Machine-learning estimates, not calculations

surrogate r²SCAN+rVV10 gives a cubic TmMg(110)/cubic Laves phase HfMo₂(111) stack a work of interfacial separation of 3.52 J/m2.

surrogate r²SCAN+rVV10 predicts that a tetragonal ZnGa₂S₄(100)/orthorhombic perovskite NaMgF₃(010) stack has a work of interfacial separation of 0.3 J/m2.

surrogate r²SCAN+rVV10 gives I4/mmm Ba2SnO4(001) on Fd-3m Co3O4(100) a work of interfacial separation of 1.75 J/m2.

surrogate r²SCAN+rVV10 gives Pb(001) on SnO₂(110) (remark: this method failed a lab check: a work of adhesion's change between two substrates) a work of separation (WoS) of 0.98 J/m2.

surrogate r²SCAN+rVV10 gives a tetragonal LuPO₄(110)/hexagonal AlN(101̄0) stack a work of interfacial separation of 1.27 J/m2.

surrogate r²SCAN+rVV10 predicts that Pm-3n V3Sb(100) on P42/mmc PtS(101) (remark: this method failed a lab check: work of separation) has a work of interfacial separation of 2.8 J/m2.

surrogate r²SCAN+rVV10 predicts that P63/mmc CrSb(0001) on R-3m CuRhO2(01-12) (remark: this method failed a lab check: work of separation) has a work of interfacial separation of 2.5 J/m2.

surrogate r²SCAN+rVV10 gives a cubic ScPt(110)/hexagonal CaIn₂P₂(101̄0) stack (remark: this method failed a lab check: work of separation) a work of interfacial separation of 0.97 J/m2.

surrogate r²SCAN+rVV10 predicts that a tetragonal TiAlN₂(110) [rock salt (100)]/orthorhombic KAuO₂(010) stack (remark: this method failed a lab check: work of separation) has a work of interfacial separation of 0.24 J/m2.

surrogate r²SCAN+rVV10 gives a cubic Ta₃Al₂C(110)/bcc Nb(110) stack a work of interfacial separation of 4.03 J/m2.

surrogate r²SCAN+rVV10 gives a rhombohedral SmSI(0001)/trigonal SrZn₂P₂(101̄1) stack a work of interfacial separation of 0.31 J/m2.

surrogate r²SCAN+rVV10 gives a cubic MgAg(110)/monoclinic Gd₃BiO₃(100) stack (remark: this method failed a lab check: work of separation) a work of interfacial separation of 1.23 J/m2.